Estimates from a network trained on simulations for real and hypothetical materials.

[ML-r²SCAN and r²SCAN+rVV10] orthorhombic BaSeO₃ (Pnma, #62): static dielectric constant ε0 = 9.5